These calculated values have been blurred a little, so none is exact

According to approximate HSE06, W on the Hf site in ferroelectric orthorhombic HfO2 has a ε(+2/+1) above the valence band maximum of 2.63 eV.